Estimated by a model fitted to DFT

Compound	Functional	Remark	W_sep [J m-2]
Na(110) on a MgCu2(100) substrate	ML-estimated r2SCAN+rVV10	-	1.32
R-3c LaCuO3(01-12) on C2/m Pt3Si(10-1)	ML-estimated r2SCAN+rVV10	-	3.32
Pm-3m NbIr3(111) on Pmmn RuB2(001)	ML-estimated r2SCAN+rVV10	-	4.31
Al3Sc(111) on Mo-ended Mo3Si(110) (A15 structure)	ML-estimated r2SCAN+rVV10	this method has passed no lab check, and failed one on pairs that react	3.84
SrNbO3(010) on a SrHfO3(101) substrate	ML-estimated r2SCAN+rVV10	this method failed a lab check: work of separation	2.95
LuIr2(110) on a TaN(11-20) [P-62m] substrate	ML-estimated r2SCAN+rVV10	-	3.04
I4/mcm Ta2Ni(101) on I4/mcm Ni2B(101)	ML-estimated r2SCAN+rVV10	-	5.13
I4/mmm In(001) on R-3m LaCuO2(01-12)	ML-estimated r2SCAN+rVV10	this method failed a lab check: work of separation	0.71
monoclinic MoO2(100) on an Al6Ge5(10-11) substrate	ML-estimated r2SCAN+rVV10	this method failed a lab check: work of separation	2.24
scheelite-type BaWO4(101)–Li(110) interface	ML-estimated r2SCAN+rVV10	this method failed a lab check: a work of adhesion's change between two substrates	0.72
rock salt-type TaC(001)–Al(111) interface	ML-estimated r2SCAN+rVV10	this method has passed no lab check, and failed one on pairs that react	1.78
MgAg(110) on a B13C2(01-12) substrate	ML-estimated r2SCAN+rVV10	-	2.69